Calculated results with some random noise added

{"formula": "polar orthorhombic HfO2", "case": "complex of a V_Hf vacancy and a H_i interstitial", "xc": "approximate HSE06", "remark": "v_Hf–H_i(-5) may not be converged; v_Hf(-4) may not be converged; v_Hf can rearrange into a lower defect", "reaction energy gain for v_Hf(-4) + H_i(-1) → v_Hf–H_i(-5) [eV]": 0.07}